Surrogate-model predictions

With ML-r2SCAN+rVV10, we obtain for a cubic LuPd(100)/tetragonal pentatungsten trisilicide (100) stack a work per unit area to separate the interface into two free surfaces of 3.37 J/m2.
Calculations on an orthorhombic FeAl₆(001)/trigonal MgO₂H₂(0001) stack with ML-r2SCAN+rVV10 (remark: this method failed a lab check: work of separation) yield a work per unit area to separate the interface into two free surfaces of 0.56 J/m2.
With ML-r2SCAN+rVV10, we obtain for a cubic rhodium(110)/orthorhombic ZrGeTe₄(010) stack (remark: this method failed a lab check: work of separation) a work per unit area to separate the interface into two free surfaces of 1.81 J/m2.
With ML-r2SCAN+rVV10, we obtain for the aluminum(001)/Mo-terminated dimolybdenum boride (001) interface (remark: this method has passed no lab check, and failed one on pairs that react) a reversible work per unit area to separate the interface into two free surfaces of 4.21 J/m2.
With ML-r2SCAN+rVV10, we obtain for Pa-3 PtAs2(110) on Ia-3d Y3Al5O12(110) a work per unit area to separate the interface into two free surfaces of 1.34 J/m2.
With ML-r2SCAN+rVV10, we obtain for a tetragonal lithium hydroxide (001)/silica(001) [I4̄2d] stack a work per unit area to separate the interface into two free surfaces of 2.11 J/m2.
Calculations on a tetragonal dimolybdenum boride (001)/cubic platinum(110) stack with ML-r2SCAN+rVV10 yield a work per unit area to separate the interface into two free surfaces of 5.4 J/m2.
With ML-r2SCAN+rVV10, we obtain for a hexagonal Sc₅Si₃(0001)/cubic MgAu(110) stack a work per unit area to separate the interface into two free surfaces of 2.1 J/m2.
Calculations on a hexagonal copper aluminum oxide (101̄0)/cubic zinc selenide (100) stack with ML-r2SCAN+rVV10 yield a work per unit area to separate the interface into two free surfaces of 0.55 J/m2.
With ML-r2SCAN+rVV10, we obtain for a hexagonal nickel antimonide (101̄0)/cubic rubidium telluride (111) stack (remark: this method failed a lab check: work of separation) a work per unit area to separate the interface into two free surfaces of 0.39 J/m2.
Calculations on a tetragonal silver pertechnetate (101)/tetragonal cesium azide (100) stack with ML-r2SCAN+rVV10 yield a work per unit area to separate the interface into two free surfaces of 0.63 J/m2.
With ML-r2SCAN+rVV10, we obtain for Fm-3m NdTe(100) on P63/mmc Mg(0001) a work per unit area to separate the interface into two free surfaces of 0.83 J/m2.
With ML-r2SCAN+rVV10, we obtain for a cubic PmPo(100)/cubic aluminum antimonide (100) stack (remark: this method failed a lab check: work of separation) a work per unit area to separate the interface into two free surfaces of 1.27 J/m2.
Calculations on a cubic germanium(111)/hexagonal CaAgAs(0001) stack with ML-r2SCAN+rVV10 yield a work per unit area to separate the interface into two free surfaces of 1.12 J/m2.
With ML-r2SCAN+rVV10, we obtain for the barium(110)/Nb-terminated Nb₂AlC(0001) interface (remark: this method has passed no lab check, and failed one on pairs that react) a reversible work per unit area to separate the interface into two free surfaces of 2.03 J/m2.
With ML-r2SCAN+rVV10, we obtain for a cubic hafnium nitride (100)/orthorhombic titanium monoboride (001) stack a work per unit area to separate the interface into two free surfaces of 4.99 J/m2.
Calculations on a cubic vanadium(110)/tetragonal tungsten disilicide (001) stack with ML-r2SCAN+rVV10 yield a work per unit area to separate the interface into two free surfaces of 4.8 J/m2.
Calculations on P-4m2 AlGaAs2(100) [zincblende (110)] on Cmc21 Ag2GeS3(100) with ML-r2SCAN+rVV10 yield a work per unit area to separate the interface into two free surfaces of 0.5 J/m2.
Calculations on a hexagonal nickel arsenide (101̄0)/monoclinic tantalum diantimonide (001) stack with ML-r2SCAN+rVV10 yield a work per unit area to separate the interface into two free surfaces of 2.5 J/m2.
Calculations on I-43m Li3NbO4(110) on Fm-3m K2S(110) with ML-r2SCAN+rVV10 yield a work per unit area to separate the interface into two free surfaces of 0.63 J/m2.
With ML-r2SCAN+rVV10, we obtain for a hexagonal beryllium(0001)/cubic palladium diantimonide (111) stack a work per unit area to separate the interface into two free surfaces of 2.38 J/m2.
Calculations on a rhombohedral RbNdS₂(101̄1)/tetragonal barium peroxide (001) stack with ML-r2SCAN+rVV10 yield a work per unit area to separate the interface into two free surfaces of 0.34 J/m2.
With ML-r2SCAN+rVV10, we obtain for an orthorhombic zirconium digermanide (001)/gallium selenide (0001) [P6₃/mmc] stack (remark: this method failed a lab check: work of separation) a work per unit area to separate the interface into two free surfaces of 0.43 J/m2.
With ML-r2SCAN+rVV10, we obtain for P21/c Pt5Se4(001) on P42/m PdS(110) (remark: this method failed a lab check: work of separation) a work per unit area to separate the interface into two free surfaces of 0.79 J/m2.
Calculations on an orthorhombic nickel monoboride (110)/cubic gallium arsenide (110) stack with ML-r2SCAN+rVV10 (remark: this method failed a lab check: work of separation) yield a work per unit area to separate the interface into two free surfaces of 1.92 J/m2.
Calculations on the osmium(0001)/calcium tungstate (112) interface with ML-r2SCAN+rVV10 (remark: this method failed a lab check: a work of adhesion's change between two substrates) yield a reversible work per unit area to separate the interface into two free surfaces of 0.89 J/m2.
Calculations on an orthorhombic tantalum monoboride (010)/monoclinic zinc metavanadate (201) stack with ML-r2SCAN+rVV10 (remark: this method failed a lab check: work of separation) yield a work per unit area to separate the interface into two free surfaces of 3.59 J/m2.
With ML-r2SCAN+rVV10, we obtain for an orthorhombic titanium digermanide (111)/silica(100) [I4̄2d] stack (remark: this method failed a lab check: work of separation) a work per unit area to separate the interface into two free surfaces of 1.6 J/m2.
With ML-r2SCAN+rVV10, we obtain for an orthorhombic dicobalt silicide (001)/monoclinic magnesium tungstate (110) stack (remark: this method failed a lab check: work of separation) a work per unit area to separate the interface into two free surfaces of 1.27 J/m2.
Calculations on an orthorhombic iron diarsenide (001)/cubic beryllium selenide (110) stack with ML-r2SCAN+rVV10 yield a work per unit area to separate the interface into two free surfaces of 0.85 J/m2.
Calculations on a tetragonal ditantalum boride (001)/cubic palladium(100) stack with ML-r2SCAN+rVV10 yield a work per unit area to separate the interface into two free surfaces of 5.44 J/m2.
With ML-r2SCAN+rVV10, we obtain for a hexagonal cadmium sulfide (101̄0)/cubic calcium sulfide (100) stack a work per unit area to separate the interface into two free surfaces of 0.55 J/m2.